crystal & symmetry & functional & ρλ figure of merit along the worst transport axis [×10⁻¹⁶ Ω m²] \\
\hline
orthorhombic Ca-Cu-Ir compound CaCu$_2$Ir$_5$ & Immm & ML-DFT (r2SCAN) & 19.0 \\
tetragonal Co-Pt-Al compound CoPt$_9$Al$_2$ & P4/mmm & ML-DFT (r2SCAN) & 13.9 \\